Approximate values from a learned model for materials that may not exist (not calculations).

[ML-r²SCAN+rVV10] amorphous P6Se94 (remark: a learned potential made the glass): formation energy E_f = 0.1 eV atom⁻¹
[ML-DFT-r2SCAN] Ca2ScTaC4 (Cm, no. 8): shear modulus = 67 GPa
[ML-r²SCAN+rVV10] Fm-3m Co2FeAl(110) on P63mc CdS(10-10) (remark: this method failed a lab check): work of separation = 1.5 J/m2
[ML-r²SCAN with HSE06's shift] amorphous Zn67Si22W11 oxide (remark: a learned potential made the glass; this method failed a lab check): estimated band gap energy by the Tauc method = 3.9 eV
[ML-r²SCAN+rVV10 with HSE06 band edges] ordered MgSn0.5Si0.5As2 (I-4, no. 82), Al_{Si} (remark: further charges may be stable): ε(−/0) − Ev = 0.1 eV
[ML-r²SCAN+rVV10] In2O (Pn-3m), (110) surface: surface energy = 0.4 J/m2
[ML-r²SCAN and r²SCAN+rVV10] Li3Sr3GaP4 (P6_3mc, no. 186): εs = 14
[ML-DFT-r2SCAN] HfTiSi3Te (Amm2, no. 38): K0 = 66 GPa
[ML-DFT-r2SCAN] ordered Rb0.5Na0.5LuO2 (P6_3/mmc, no. 194), Rb_Na + Na_Rb antisite pair, charge: 0: formation energy of a close antisite pair = 1.8 eV
[ML-DFT-r2SCAN] bromine in palladium at 900 K: intergranular segregation free energy = -0.7 eV
[ML-DFT-HSE06] ZrS3 (Cmcm, no. 63), P_{S} (remark: further charges may be stable): ε(−/0) − Ev = 1.2 eV
[ML-r²SCAN+rVV10] CuIn5Se8 (C2), (111) surface, from the bulk band edges: VBM depth below vacuum = 5.5 eV
[ML-r²SCAN with HSE06 band edges] CaAlO(BO3) (Ccc2, no. 37), F_{O}, in the growth that favours it most (remark: further charges may be stable): defect formation enthalpy with the Fermi energy at midgap = 0.5 eV
[ML-DFT-r2SCAN] Ta9AlOs3C11 (P-6m2, no. 187): unscreened plasma frequency = 3.2 eV
[ML-r²SCAN+rVV10] Li19Ga8C48 (P-3m1, no. 164), (10-13) facet: vacuum work function = 3.5 eV
[ML-r²SCAN on a learned potential's paths] Rb2TeO3 (P2_1/c, no. 14), Rb vacancy (V_{Rb}) diffusion, ion charge: 1, path: the easiest: migration energy = 0.5 eV
[ML-r²SCAN, without spin-orbit coupling, over all directions] Dy2Ge2O7 (Fd-3m, no. 227): average electron effective mass = 0.4 mₑ
[ML-r²SCAN+rVV10] Zr2Ni (I4/mcm, no. 140): formation enthalpy = -0.3 eV atom⁻¹
[ML-DFT-HSE06] Ag2InGaTe4 (R3c), Ga vacancy (remark: further charges may be stable): ε(−/0) − Ev = 0.1 eV
[ML-r²SCAN+rVV10 with HSE06 band edges] GeTe(11-20) (R3m) on top of YSF(0001) (P6_3/mmc): valence band discontinuity ΔEv (positive if higher in GeTe) = 2.3 eV
[ML-r²SCAN+rVV10 with HSE06 band edges] Si3N4(10-10) (P6_3/m) with a ThP(100) (Fm-3m) overlayer (remark: this method failed a lab check): Ec − EF at the interface = 3.2 eV
[ML-r²SCAN+U] SrSi2(AsO4)2 (R-3, no. 148), As_Si + Si_As antisite pair, charge: 0: formation energy of a close antisite pair = 2.9 eV
[ML-HSE06 with spin-orbit coupling] SrSe (P-3c1, no. 165): estimated band gap = 3.0 eV
[ML-r²SCAN+rVV10 with HSE06 band edges] ZnSe(110) (F-43m) on top of RbTmO2(10-14) (R-3m), lattice match 2 (remark: 4f levels left out): valence band discontinuity ΔEv (positive if higher in ZnSe) = 0.6 eV
[ML-DFT-r2SCAN] TaNi7 (P3m1, no. 156): Drude plasma frequency calculated with r2SCAN = 2.6 eV
[ML-DFT-r2SCAN] ScNi2Ga/AlN(0001) interface: specific interfacial energy = 1.4 J/m2
[an ML model of a dielectric-dependent hybrid with spin–orbit coupling] β-Ga2O3/β-Al0.25In0.5Ga1.25O3 on β-Al0.5Ga1.5O3(−201) (remark: this method failed a lab check): conduction band discontinuity ΔEc (positive if higher in β-Al0.25In0.5Ga1.25O3) = -0.1 eV
[ML-DFT-HSE06] TaH4NaNiP2O7·3H2O (Cc, no. 9): estimated band gap = 5.2 eV
[ML-HSE06 with spin–orbit coupling] In0.4375Ga0.5625As/In0.875Al0.125P heterostructure, pseudomorphic on Ge(110) (remark: this method failed a lab check): valence band discontinuity ΔEv (positive if higher in In0.4375Ga0.5625As) = 0.6 eV
[ML-DD-RSH-CAM] SrO2 (C2/c), N on O's site (remark: further charges may be stable): ε(−/0) − Ev = 4.8 eV
[ML-DFT-r2SCAN] Hf12C8Sb9 (R-3m, no. 166), V_{Sb}[0], Sb-rich: energy of formation = 1.2 eV
[ML-DFT-HSE06] IrNiO3 (P-1, no. 2): high-frequency dielectric constant ε∞ = 9